the (321) Sr4CaTa3O12 surface (Im-3m) was studied in an ML model of the study of adsorption in HSE06 (starting from r2SCAN's structures), where its hydrogen adsorption energy calculated with the HSE06 hybrid functional equals -0.87 eV.
Within ML-RPBE, the (0001) surface of SiGeS3 (R-3) is found to have a RPBE-calculated hydrogen adsorption energy ΔE_H* of 1.44 eV.
the (100) Co4Pt surface (I4/m) was studied in ML-r2SCAN, where its adsorption energy E_ads of N at the r2SCAN level equals -0.42 eV.
Within ML-RPBE, the (100) LaP surface (Fm-3m) is found to have a RPBE-calculated carbon adsorption energy ΔE_C* of 3.73 eV.
the (001) InCl2S surface (P2_1/m) was studied in ML-RPBE, where its RPBE-calculated hydrogen adsorption energy ΔE_H* equals 1.06 eV.
Within ML-RPBE, the (001) surface of Nb6ZnC3As2 (Cmcm) is found to have a *CO adsorption energy ΔE from RPBE of -1.86 eV.
The (112) surface of Ag2TaGa (I4/mmm) was studied in ML-r2SCAN, where its energy of adsorption of CO (r²SCAN meta-GGA) equals -2.06 eV.
the (101) BeMoN surface (P4/nmm) was studied in ML-r2SCAN, where its energy of adsorption of OH (r²SCAN meta-GGA) equals -1.81 eV.